Approximate values from a learned model:

| formula | space group | theory | predicted band gap [eV] |
|---|---|---|---|
| CaYIn4AgRu | Pm, No. 6 | ML-hybrid DFT (HSE06) | 0.00 |
| GaCrSe3 | Pnma, No. 62 | ML-DD-r²SCANH with spin-orbit coupling | 2.06 |
| Ba2CeTiS6 | Pc, No. 7 | ML-DD-r²SCANH with spin-orbit coupling | 1.62 |
| Sr23MgHf4O32 | Cmmm, No. 65 | ML-G0W0 with spin-orbit coupling | 5.69 |
| LiMgAlMo3O12 | Pna21, No. 33 | ML-hybrid DFT (HSE06) | 5.32 |
| TlBCl4 | P-421c | ML-hybrid DFT (HSE06) | 5.75 |
| AcPuO2Br2 | P4mm | ML-hybrid DFT (HSE06) | 2.92 |
| La25Pt3NCl36F6 | Pbam, No. 55 | ML-hybrid DFT (HSE06) | 0.64 |
| BiInS3 | P21/m, No. 11 | ML-G0W0 with spin-orbit coupling | 1.71 |
| ordered Ba1.5Sr0.5Ag3Sb3 | P3m1, No. 156 | ML-HSE06 with spin-orbit coupling | 0.00 |
| Sr2Y2O5 | Pnma, No. 62 | ML-G0W0 with spin-orbit coupling | 5.30 |
| ZnY2S4 | Pnma, No. 62 | ML-hybrid DFT (HSE06) | 3.34 |